Estimates, from a fitted model

# ML-estimated atomic volume Ω [Å³]; ML-estimated enthalpy of formation [eV/atom]
Ti$_{0.6}$Nb$_{0.4}$N is 10.00, -1.59
NaMgCo$_2$F$_{11}$ is 12.45, -2.37
H5PtC3NClO2 (P21/c) is 11.82, -0.44
Mg$_9$Te$_5$Pb$_6$O$_{30}$ (P6$_3$22, No. 182) is 12.90, -1.93
GdP$_2$Rh$_3$ is 15.22, -1.08
Nd$_3$SiTe$_6$ is 31.1, -1.31
BaTbSi$_4$N$_7$ is 12.01, -1.47
ZnMoN$_2$ is 10.05, -0.47
CsTaS$_5$ is 27.0, -0.94
Zr$_7$H$_6$SeN$_2$ClF is 12.50, -1.36
Sr$_2$Bi$_{1.5}$Y$_{0.5}$O$_2$Se$_3$ is 24.0, -1.89
LiNdH$_5$CS$_2$O$_8$ is 10.97, -1.66
Co$_7$Mg$_3$O$_{15}$ (P6$_3$/mcm, No. 193) is 9.68, -1.69
Pr2ZnPtO6 is 12.45, -2.49
Sr$_2$MnV$_2$HO$_9$ is 12.67, -2.61
SbPPbS$_4$ is 24.6, -0.40